Estimates, from a fitted model

Columns: ML-estimated volume per atom [Å³]; ML-estimated highest zone-centre phonon frequency [cm⁻¹]; ML-estimated hardness [gigapascals]
monoclinic ordered CuTe0.5S1.5 (Cc), 20.0, 370, 2.8
Eu0.06Sr0.94Sb, 35.1, 180, 2.2
KLiGe4O9, 12.79, 980, 6.2
LiAg3(CO3)2, 12.11, 1600, 2.0
ErVFe11, 13.08, 370, 6.5
K3Nb8Tl3As5S35, 24.2, 490, 1.6
zirconium neodymium antimonide ZrNd3Sb5, 26.9, 190, 4.0
Rb12Sr3Sb7As, 41.5, 160, 1.0